Surrogate-model predictions for materials that may not exist (not simulated directly):

Calculations on the GaSb/GaSb0.25As0.75 interface, strained to In0.75Al0.25As (001) with ML-HSE06 with spin–orbit coupling (remark: this method failed a lab check) yield a conduction band offset (GaAs0.75Sb0.25 relative to GaSb) of -0.65 eV.

With ML-r²SCAN+U and HSE06, we obtain for Cu3TiO4 (No. 10) a static relative permittivity of 27.0.

Calculations on a neutral vacant Sb site in Mg8Sb7AsIrPd7 (No. 25) (Sb-rich limit) with ML-r2SCAN yield an E_form of 2.32 eV.

With ML-r²SCAN+rVV10, we obtain for a neutral vacant Te site in GdBiTe3 (No. 11) (Te-rich limit) an E_form of 1.93 eV.

With ML-r2SCAN, we obtain for Al3Ca deposited on a-ZrO2, with 4.5 interfacial O atoms per nm² (remark: a learned potential made the glass) a W_sep (unrelaxed) of 2.95 J/m².

Calculations on the (01-12) surface of TiVZn6Ni16 (P-3m1) with ML-r²SCAN+rVV10 yield a specific surface energy of 2.43 J/m².

With ML-r²SCAN+rVV10 with HSE06 band edges, we obtain for monolayer GaS on Sn(100) (remark: this method failed a lab check) an electron barrier height of 0.67 eV.

With ML-r²SCAN+U, we obtain for the (010) surface of NaNiPO4 (Imma) a specific surface energy of 0.89 J/m².

With ML-r²SCAN with HSE06's shift, we obtain for amorphous Nb0.43Se0.29Te0.17Sn0.11 (remark: a learned potential made the glass; this method failed a lab check) a predicted E_Tauc of 1.69 eV.

Calculations on 1L-phosphorene on a Ga(010) electrode with ML-r²SCAN+rVV10 with HSE06 band edges (remark: this method failed a lab check) yield an electron barrier height of 0.56 eV.

Calculations on Y5Zn6Fe2TeAu4 (No. 140) with ML-r²SCAN+rVV10 yield an elastic shear modulus of 33.7 GPa.

With ML-r²SCAN+rVV10, we obtain for amorphous H0.62Se0.16N0.14C0.08 (1.944 g/cm3) (remark: a learned potential made the glass) a Young's modulus of elasticity of 47.4 GPa.

Calculations on AgAlTe2(110) deposited on SiS2(100) with ML-r²SCAN+rVV10 with HSE06 band edges yield a valence band offset (AgAlTe2 relative to SiS2) of 1.61 eV.

Calculations on amorphous Sb0.43In0.34Ge0.23 with ML-r²SCAN+rVV10 (remark: a learned potential made the glass) yield a Young's modulus of elasticity of 44.1 GPa.

Calculations on amorphous Mn0.57Fe0.31B0.12 with ML-r2SCAN (remark: a learned potential made the glass) yield a volumetric mass density of 6.59 g/cc.

With ML-r²SCAN, quasi-harmonic to first order, we obtain for LiScZrO4 (No. 26) a mean linear thermal expansion coefficient at 300 K from r2SCAN of 11.0 10⁻⁶/K.